Output of a DFT surrogate for real and hypothetical materials.

We ran ML-HSE on Ag4FeDy3TeSe7 [P2_1, monoclinic] (remark: 4f levels left out) and found that its predicted energy band gap is 1.2 eV.
We ran ML-HSE on Rh2NiTa4UBa2S17 [Pmm2, orthorhombic] and found that its predicted energy band gap is 0.7 eV.
We ran ML-G0W0 with spin-orbit coupling on In2Au2Se3S [C2, monoclinic] and found that its predicted energy band gap is 2.1 eV.
When Ga4GeAs2Se [I-42m, tetragonal] is calculated with ML-HSE, the predicted energy band gap is 1.2 eV.
We ran ML-HSE on RbAgSr2Cl4 [I222] and found that its predicted energy band gap is 3.1 eV.
When In4ClF3 [R3, rhombohedral] is calculated with ML-HSE, the predicted energy band gap is 2.0 eV.
We ran ML-HSE on Sr3AsO2N2F [C2/c, monoclinic] and found that its predicted energy band gap is 4.2 eV.
When Ge2SiTe4 [P2_1/c, monoclinic] is calculated with ML-HSE, the predicted energy band gap is 1.2 eV.